Properties predicted by machine learning (not simulated directly).

[ML-DFT-HSE06] Al-Si-Sr-O-N glass (cation ratio Al:Si:Sr = 48:42:10, N/(N+O) = 0.11) (remark: a learned potential made the glass): estimated bandgap with tail states = 4.67 eV
[ML-DFT-r2SCAN] ordered CsI0.25Br0.75 (space group Pmn21): conduction-band effective mass = 0.38 m0
[ML-DFT-r2SCAN] La4MgAg5 (space group P4/mmm), (110) surface: meta-GGA (r2SCAN) adsorption energy for *H = -0.75 eV
[ML-DFT-r2SCAN] Zr3V3As3C2 (space group Amm2): rigidity modulus = 105 GPa
[an ML model of the study of adsorption in HSE06 (starting from r²SCAN's structures)] GaLuO3 (space group Pna21), (120) surface: E_ad of H using HSE06 = -0.38 eV
[ML-HSE06 on a learned potential's paths] sodium gallate (space group R-3m), Na_i migration, ion charge: 1, path: the easiest: migration energy barrier = 0.21 eV
[ML-r²SCAN+rVV10] BeVAgAs2 (space group Pmmm): estimated band gap E_g = 0.00 eV
[ML-HSE06 + spin-orbit coupling] CdS0.375Se0.5625Te0.0625/In0.3125Al0.6875As0.25Sb0.75 heterojunction, pseudomorphic on ZnTe(110) (remark: this method failed a lab check): E_c(In0.3125Al0.6875As0.25Sb0.75) - E_c(CdS0.375Se0.5625Te0.0625) = 1.11 eV